## Ba2Y2As (Fdd2), neutral Ba vacancy, Ba-rich
ML-r²SCAN results
formation energy: 1.16 eV

## Hg3ZnS4 (P-43m), neutral S vacancy, S-rich
ML-r2SCAN+rVV10 results
formation energy: 1.52 eV

## KCuThS3 (Cmcm), neutral Cu vacancy, Cu-rich
ML-r2SCAN+rVV10 results
formation energy: 1.41 eV

## LiMgVO$_4$ (R$\bar{3}$, #148), neutral vacant O site (Va$_\text{O}$), O-rich
ML-r²SCAN results
formation energy: 5.57 eV